Rough figures, taken from calculations and perturbed at random.

Note on GaAs/In0.4375Al0.5625As0.375P0.625 on GaAs(001): conduction band lineup (second layer measured from the first layer) with approximate HSE06 + SOC is 0.11 eV.
Estimated conduction band lineup (second layer measured from the first layer) for the In0.125Al0.1875Ga0.6875Sb/InAs heterojunction, coherently strained to (001)-oriented InAs (approximate HSE06 + SOC): -1.0 eV.
The approximate HSE06 + SOC conduction band lineup (second layer measured from the first layer) for the In0.5Ga0.5As0.75P0.25/InAs0.0625P0.9375 heterojunction, coherently strained to (110)-oriented InP is 0.35 eV.
For the InAs0.1875P0.3125Sb0.5/In0.3125Al0.1875Ga0.5As0.4375Sb0.5625 heterojunction, coherently strained to (001)-oriented GaSb, the conduction band lineup (second layer measured from the first layer) at the approximate HSE06 + SOC level of theory is 0.3 eV.
Q: What is the approximate HSE06 + SOC conduction band lineup (second layer measured from the first layer) for the GaAs/In0.375Ga0.625P heterojunction, coherently strained to (001)-oriented GaAs? A: about 0.56 eV.
In this work, the conduction band lineup (second layer measured from the first layer) for the β-Ga2O3/β-Al1.25Ga0.75O3 heterojunction, coherently strained to (001)-oriented β-Al0.25Ga1.75O3 at the approximate dielectric-dependent hybrid + SOC level is about 1.21 eV.
According to approximate HSE06 + SOC, the conduction band lineup (second layer measured from the first layer) for the CdS/MgS heterojunction, coherently strained to (001)-oriented ZnSe equals 1.57 eV.
Method: approximate HSE06 + SOC; property: conduction band lineup (second layer measured from the first layer); structure: the Zn0.9375Mg0.0625S0.6875Te0.3125/Ge heterojunction, coherently strained to (110)-oriented Ge (remark: this method failed a lab check: barrier for electrons); value: -0.1 eV.
For the GaAs0.875P0.125/In0.125Al0.875P heterojunction, coherently strained to (001)-oriented Al0.375Ga0.625P, the conduction band lineup (second layer measured from the first layer) expected from approximate HSE06 + SOC is -0.80 eV.
If approximate HSE06 + SOC is used for the Al0.8125Ga0.1875P/AlP heterojunction, coherently strained to (110)-oriented AlP, the resulting conduction band lineup (second layer measured from the first layer) is about -0.1 eV.
Approximate HSE06 + SOC predicts the conduction band lineup (second layer measured from the first layer) for the In0.875Ga0.125As/InAs0.8125P0.1875 heterojunction, coherently strained to (001)-oriented GaSb to be 0.10 eV.
For the In0.75Ga0.25P/AlP0.3125Sb0.6875 heterojunction, coherently strained to (001)-oriented InP, the conduction band lineup (second layer measured from the first layer) expected from approximate HSE06 + SOC is 0.60 eV.
The short answer is that the approximate HSE06 + SOC conduction band lineup (second layer measured from the first layer) for the Zn0.875Mg0.125S0.4375Se0.5625/Ge heterojunction, coherently strained to (110)-oriented GaAs (remark: this method failed a lab check: barrier for electrons) is -0.03 eV.
Approximate HSE06 + SOC puts the conduction band lineup (second layer measured from the first layer) for the Si0.8125Ge0.1875/Si heterojunction, coherently strained to (001)-oriented Si0.875Ge0.125 at -0.2 eV.
